Machine-learning estimates, not calculations

Compound	Symmetry	Case	Functional	Remark	Result
θ-Al<sub>2</sub>O<sub>3</sub>	-	nearest-neighbor Re<sub>Al</sub>–Se<sub>O</sub> pair	surrogate HSE	shallow levels aren't counted	charge-state transition level (0/-) referenced to the VBM 5.4 eV
monoclinic ZrO2	P21/c	O on Zr's site next to S on O's site	ML-predicted HSE	shallow levels aren't counted	charge-state transition level (6+/4+) referenced to the VBM 0.8 eV